Wherever a method is named below, the value is a machine-learned estimate of what it would give, not a calculation or measurement. Some random noise has been added.

The surrogate HSE06 data give the association energy (energy released on pairing) for neutral defects for Fe on Ge's site next to interstitial H in zinc-blende SiGe (F-43m, an ordered alloy) as about 2.0 eV.
Checked the surrogate r2SCAN interfacial work of separation (both surfaces relaxed, impurity retained by the one that binds it more strongly) for Nb-terminated 211 MAX-type Nb2AlC(0001) coated with Sn(100), with Cl impurities at 1.1e15 cm⁻² at the boundary (remark: not checked against measurements) and got 0.0 J/m².
Here the work of separation after relaxation for Nb(110) bonded to TiAl-terminated antiperovskite-type Ti3AlC(111) with S at a coverage of 0.54 ML in between (remark: not checked against measurements) is given by surrogate r2SCAN as about 2.2 J/m².
In the case of a Ca_{B}-V_{B} pair in h-BN, the binding energy (positive if they attract) (between neutral defects) from surrogate HSE06 is about 3.5 eV.
For the segregation energy of an interface between NiGa (CsCl type) and SiGe(110) containing the Nb_i defect (remark: an idealized interface), surrogate r2SCAN yields -2.19 eV.
The minimum segregation energy (interface minus semiconductor interior, at the most favourable site) that surrogate r2SCAN assigns to Pd at an interstitial site at the junction of PtAl2 (relaxed from COD 9009032) and Si(110) (remark: an idealized interface) is -2.4 eV.
At the surrogate HSE06 level, the binding energy (positive if they attract) (between neutral defects) for Mo in an interstitial position adjacent to Zn in an interstitial position in CuAu-I ordered In0.5Ga0.5As (compositionally ordered alloy) is 1.34 eV.
Entry for a single B atom replacing Ge at the buried interface of PtSi-covered Ge(110) (remark: an idealized interface): surrogate r2SCAN interface segregation energy (lowest-energy interface site minus semiconductor bulk site) = -0.2 eV.
Entry for a vacancy whose nearest neighbours include two Ge and two B in diamond cubic silicon (Fd-3m): surrogate HSE06 total binding energy (energy released on assembling the neutral cluster from isolated neutral defects) = 2.51 eV.
For a system consisting of a pair made of a Be-on-Hf substitution and a H-on-O substitution in hafnon (hafnium(IV) silicate), the surrogate HSE06 binding energy (positive if they attract) (between neutral defects) is about 2.51 eV.
[surrogate HSE06] The association energy for neutral pair from neutral constituents (energy cost of separating the pair) for a S_O-Ni_i pair in rutile GeO2 (No. 136) is 0.4 eV.
Surrogate r²SCAN+rVV10 | an overlayer of Mo(110) on Si-terminated FeSi-type CoSi(111) with O at a coverage of 1/4 ML at the buried interface (remark: this method has passed no lab check, and failed one on pairs that react) | work of separation (relaxed separated slabs minus the joined interface, per unit area, with the impurity on its preferred side) | 3.14 J/m²
Surrogate HSE06 pairing energy (neutral pair from neutral constituents, > 0 is attractive) for Be on Si's site next to O on Ge's site in zinc-blende SiGe (F-43m, an ordered alloy): 1.7 eV.
The binding energy (positive if they attract) (between neutral defects) for interstitial Al next to interstitial S in diamond cubic Si (Fd-3m), according to surrogate HSE06, is about 1.02 eV.
Result for a substitutional Mn impurity next to a substitutional Ti impurity (MnGe–TiGe) in diamond-cubic germanium, surrogate HSE06 level, Eb (neutral defects, positive = bound): 1.5 eV.
The entry for TiSi-terminated Mn5Si3-type Ti5Si3(0001) covered first with Cl at a coverage of 0.63 ML and then with TiN(001) (remark: not checked against measurements) records the surrogate r2SCAN interfacial work of separation as about 1.2 J/m².
Using surrogate HSE06, we find that the association energy (energy released on pairing) for neutral defects for Bi on Te's site next to interstitial Au in zinc-blende CdTe (F-43m) is 1.3 eV.
The surrogate r2SCAN prediction for the relaxed work of separation (cost per unit area of detaching the film, with the impurity on the more favourable face) of a layer of Os(0001) on a substrate of delafossite-type PdCoO2(01-12) with S at a dose of 4.4e14 cm^-2 sandwiched between them (remark: not checked against measurements) is about 0.1 J/m².
